Learned estimates of DFT results:

Crystal & Method & Remark & p-type SBH [eV] \\
\hline
AlAs(110)–PdCu interface & ML-r2SCAN with HSE06 band edges & this method failed a lab check & 1.1 \\
c-BN(110)–ScGa3 interface & ML-r2SCAN with HSE06 band edges & this method failed a lab check & 3.2 \\
Si(100)–Mo3Ga interface, with segregated W & ML-r2SCAN with HSE06 band edges & this method failed a lab check & 0.6 \\
ZnS(001)–Hf2Pd interface & ML-r2SCAN with HSE06 band edges & this method failed a lab check & 2.4 \\
H-terminated diamond(111)–RhO2 interface & ML-r2SCAN with HSE06 band edges & this method failed a lab check & 0.4 \\
AlGaN2(000-1)–ZrW2 interface & ML-r2SCAN with HSE06 band edges & this method failed a lab check & 2.9 \\
NiSi on diamond(110) & ML-r2SCAN with HSE06 band edges & this method failed a lab check & 0.8 \\
c-BN(001)–Y3Si5 interface & ML-r2SCAN with HSE06 band edges & this method failed a lab check & 2.6 \\
Zr3In on AlGaAs2(110) & ML-r2SCAN with HSE06 band edges & this method failed a lab check & 1.0 \\
SiGe(100)–PdGa interface & ML-r2SCAN with HSE06 band edges & this method failed a lab check & 0.3 \\
AlP(110)–RuB2 interface & ML-r2SCAN with HSE06 band edges & this method failed a lab check & 1.6 \\
PtSn on 6H-SiC(0001) & ML-r2SCAN with HSE06 band edges & this method failed a lab check & 1.5 \\
GaAs(100)–NbGa3 interface & ML-r2SCAN with HSE06 band edges & this method failed a lab check & 0.7 \\
Mg2Au on 6H-SiC(000-1) & ML-r2SCAN with HSE06 band edges & this method failed a lab check & 1.4 \\
AlP(001)–HfNi2Si2 interface & ML-r2SCAN with HSE06 band edges & this method failed a lab check & 1.6 \\
TiZn2 on GaN(10-10) & ML-r2SCAN with HSE06 band edges & this method failed a lab check & 2.5 \\